Within ML-DFT-r2SCAN, the (104) surface of Ti3O in P4/mmm is found to have a surface formation energy of 2.08 J/m^2.

Cr in Cu at 750 K was studied in ML-DFT-r2SCAN, where its free energy change per solute atom on segregation from the bulk to grain boundaries equals -0.30 eV.

Within ML-DFT-r2SCAN, the (010) surface of YZrGe2 in Pbcm, No. 57 is found to have a CO adsorption energy (r2SCAN) of -1.42 eV.

amorphous Cr56Si21Ta16Bi7 oxide was studied in ML-DFT-r2SCAN (remark: a learned potential made the glass), where its dielectric constant κ (static) equals 11.4.

amorphous As0.16Te0.58Se0.26 was studied in ML-DFT-r2SCAN (remark: a learned potential made the glass), where its dielectric constant κ (static) equals 26.4.

The Np_Cr + Cr_Np antisite pair in Na3Cr2NpSe6 in C2/m, No. 12 (charge: 0) was studied in ML-r2SCAN+rVV10, where its antisite pair formation energy (nearby sites) equals 0.79 eV.

Within ML-DFT-r2SCAN, Au3In deposited on diamond(110) is found to have an interfacial energy γ of 4.45 J/m^2.

The (310) surface of LiAcNb4O12 in I4/mmm, No. 139 was studied in ML-r2SCAN+rVV10, where its surface formation energy equals 1.14 J/m^2.

amorphous Al0.88Li0.12O1.38 was studied in ML-DFT-r2SCAN (remark: a learned potential made the glass), where its dielectric constant κ (static) equals 8.3.

Within ML-r2SCAN+rVV10, the (001) surface of ordered ZnTe0.25S0.75 in I-42m, No. 121 is found to have a surface formation energy of 0.75 J/m^2.

Within ML-DFT-r2SCAN, a neutral N vacancy in SrNb2N4 in Pnma (N-rich) is found to have a formation energy E_f of 1.97 eV.

Within ML-DFT-r2SCAN, PdOsB in P-62m, No. 189 is found to have a formation enthalpy of -0.04 eV per atom.

Ca3Pd2Zn2P4 in C2/m, No. 12 was studied in ML-DFT-r2SCAN, where its predicted VBM–CBM gap equals 0.00 eV.

Hf3Rh2Si3 in Cmcm, No. 63 was studied in ML-DFT-r2SCAN, where its formation enthalpy equals -1.01 eV per atom.

S6H6AgN5 in P-1 was studied in ML-DFT-HSE06, where its predicted VBM–CBM gap equals 3.31 eV.

Within ML-r2SCAN+rVV10, Sr5Hf4S13 in P-4, No. 81 (remark: without LO-TO splitting) is found to have a maximum zone-center phonon frequency (no LO-TO splitting) of 391 1/cm.